# Estimates from a network trained on simulations for possibly hypothetical materials

With ML-r2SCAN, we obtain for SrLiMg2ZnCu11 in No. 12 a minimum principal-axis bare plasma energy ħω_p,min of 4.66 eV.
With ML-r2SCAN, we obtain for Y2Ni4Co13 in No. 160 a lowest free-carrier plasma energy of 3.23 eV.
With ML-r2SCAN, we obtain for ScPtSbO6 in P-1 a density-of-states mass of conduction electrons of 2.44 m_e.
Calculations on Zr16Ti2Fe2Ag in No. 166 with ML-r2SCAN yield an interband part of Im ε(ω) at a photon energy of 1.5 eV of 33.2.
With ML-r2SCAN+U, we obtain for ZrTi7Mn8O32 in Cmmm a ΔE to next CB (same spin) of 0.10 eV.
With ML-r2SCAN+rVV10, we obtain for amorphous La71Hf12Zr11Ta6 oxide (remark: a learned potential made the glass) an average bond distance of 2.373 Å.
Calculations on Cs8Sc5I3O22 in No. 25 with ML-r2SCAN yield a cell volume per atom of 16.8 Å3/atom.
With ML-r2SCAN, we obtain for Ru2TiSn in No. 194 a P(EF) of 3 %.